All values below are estimates from a machine-learned model of what the named method would give, not calculations or measurements. Some random noise has been added.

For the interface between W (110) and LaAlO₃ (101̄4) containing an amount of H equivalent to 2/3 ML (remark: not checked against measurements), ML-r2SCAN gives the relaxed work of separation (cost per unit area of detaching the film, with the impurity on the more favourable face) as 0.7 J/m^2.
With ML-HSE06, the pair dissociation energy (energy needed to split the neutral pair into isolated neutral defects) for one Zn atom adsorbed on the sheet and one O atom adsorbed on the sheet in adjacent positions in the 1L-WSe₂ lattice is 1.11 eV.
Within ML-r2SCAN, the dopant segregation energy (best interface site relative to the semiconductor interior, negative if the interface is preferred) for an interface between YSi and SiGe (100) containing the Ti interstitial (remark: an idealized interface) comes to about -1.90 eV.
For a single Te atom replacing Se as a nearest neighbour of one S atom in place of a host Se atom in 1L-MoSe₂, the neutral complex binding energy expected from ML-HSE06 is 0.2 eV.
